Machine-learning estimates, not calculations

Crystal; Theory; Remark; Work of separation [J/m²]
rock-salt LiI (100)/fluorite CaF2 (110) junction; surrogate r²SCAN+rVV10; -; 0.62
delafossite PtCoO2 (01-12)/tetragonal MgSiAs2 (001) junction; surrogate r²SCAN+rVV10; this method failed a lab check: work of separation; 2.24
bcc W (110)/rock-salt SrPo (100) junction; surrogate r²SCAN+rVV10; this method failed a lab check: work of separation; 1.28
kagome CoSn (10-10)/bcc Mo (100) junction; surrogate r²SCAN+rVV10; -; 4.02
vacancy-ordered double perovskite Cs2ZrCl6 (100)/monoclinic TaON (100) junction; surrogate r²SCAN+rVV10; -; 0.28
orthorhombic CaAg (010)/rhombohedral NaRhO2 (10-14) junction; surrogate r²SCAN+rVV10; this method failed a lab check: work of separation; 1.8
V (110) in contact with corundum-type In2O3 (11−20); surrogate r²SCAN+rVV10; this method failed a lab check: a work of adhesion's change between two substrates; 4.28
Pt (001) in contact with Sr2TiO4 (001); surrogate r²SCAN+rVV10; this method failed a lab check: a work of adhesion's change between two substrates; 1.41
cubic CoSi2 (110)/tetragonal Ir3Si (001) junction; surrogate r²SCAN+rVV10; -; 4.99
rhombohedral PdCoO2 (01-15)/hexagonal NbN (10-12) junction; surrogate r²SCAN+rVV10; -; 4
hcp Os (10-10)/TaN (10-10) (P-6m2) junction; surrogate r²SCAN+rVV10; -; 3.26
F-43m InAs(111)A on P-3m1 CaMg2Bi2(0001); surrogate r²SCAN+rVV10; -; 0.75
tetragonal Nb5Se4 (110)/fcc Al (100) junction; surrogate r²SCAN+rVV10; -; 1.3
Fddd Ag2SO4(011) on Pm-3m CsPbF3(110); surrogate r²SCAN+rVV10; -; 0.54
Mg (0001) in contact with SrSnO3 (001); surrogate r²SCAN+rVV10; this method failed a lab check: a work of adhesion's change between two substrates; 2.71
tetragonal Nb4O5 (201)/bcc W (110) junction; surrogate r²SCAN+rVV10; -; 3.16
hexagonal Ti (10-11)/fcc Pb (110) junction; surrogate r²SCAN+rVV10; -; 2.32
CsCl-type HoHg (100)/cubic CoCr2O4 (100) junction; surrogate r²SCAN+rVV10; this method failed a lab check: work of separation; 4.21
P21/m Ir4Si5(001) on Cmce LaOS(110); surrogate r²SCAN+rVV10; this method failed a lab check: work of separation; 1.62
P-31c Ti6O(0001) on Pa-3 PtAs2(100); surrogate r²SCAN+rVV10; this method failed a lab check: work of separation; 3.7
Pm-3m HoRh(110) on F-43m CdTe(100); surrogate r²SCAN+rVV10; this method failed a lab check: work of separation; 1.63
tetragonal HfH2 (101)/orthorhombic InPO4 (001) junction; surrogate r²SCAN+rVV10; this method failed a lab check: work of separation; 2.1
hexagonal Mn5Ge3 (10-10)/tetragonal BaS3 (001) junction; surrogate r²SCAN+rVV10; this method failed a lab check: work of separation; 1.47
hexagonal Pd2Si (10-10)/orthorhombic CuTe (001) junction; surrogate r²SCAN+rVV10; -; 0.94
rutile IrO2 (110)/monoclinic Nb6C5 (021) junction; surrogate r²SCAN+rVV10; -; 3.16
tetragonal YSi2 (001)/cubic InSb (100) junction; surrogate r²SCAN+rVV10; this method failed a lab check: work of separation; 1.44
TiN (001) in contact with TaB (111); surrogate r²SCAN+rVV10; this method has passed no lab check, and failed one on pairs that react; 2.4
Pm-3m MgAu(110) on P42/mnm MgF2(101); surrogate r²SCAN+rVV10; this method failed a lab check: work of separation; 0.97
cubic Ge (100)/monoclinic Gd3BiO3 (100) junction; surrogate r²SCAN+rVV10; -; 1.48
tetragonal TiAl (110)/cubic TiW (100) [bcc (100)] junction; surrogate r²SCAN+rVV10; -; 3.32
fcc Au (100)/fcc Pd (111) junction; surrogate r²SCAN+rVV10; -; 3.04
R-3m PtCoO2(0001) on Fddd TiSi2(111); surrogate r²SCAN+rVV10; -; 5.38